crystal & space group & theory & resistivity–mean free path product (ρλ) [×10⁻¹⁶ Ω m²] \\
\hline
Ca4Ru & Pc & ML-r2SCAN+rVV10 & 36.7 \\
Nb2Ru5P & Pbam & ML-DFT-r2SCAN & 21.5 \\
PtAg$_{4}$ & R-3m & ML-DFT-r2SCAN & 9.8 \\
Ba$_{2}$AuO$_{3}$ & Immm & ML-DFT-r2SCAN & 39.6 \\
Bi$_{3}$OV$_{3}$ & P6$_{3}$/m & ML-r2SCAN+rVV10 & 41.5 \\
BaAl$_{11}$ & I4$_{1}$/amd & ML-DFT-r2SCAN & 13.0 \\
Ir$_{2}$PdGe$_{2}$ & P4/mbm & ML-DFT-r2SCAN & 15.2 \\
Sc$_{5}$SiSe$_{5}$ & C2/m & ML-r2SCAN+rVV10 & 34.2 \\
Y$_{3}$Ta$_{8}$Ga$_{5}$N$_{3}$ & Pm-3m & ML-r2SCAN+rVV10 & 22.3 \\
MgTiCuIrO$_{6}$ & Pm & ML-DFT-r2SCAN & 109 \\
LaHf3Co4 & R-3m & ML-DFT-r2SCAN & 20.2 \\
Fe$_{7}$Ir & I4/mmm & ML-DFT-r2SCAN & 11.5 \\